Learned estimates of DFT results for known or invented materials.

We ran ML-HSE06 on triclinic KTl4O4H3F8 in P-1, No. 2 and found that its estimated E_gap is 2.5 eV.

When the orthorhombic Al5Zn4(010) surface in Cmmm, No. 65 is calculated with ML-r²SCAN, the E_vac − EF is 4.3 eV.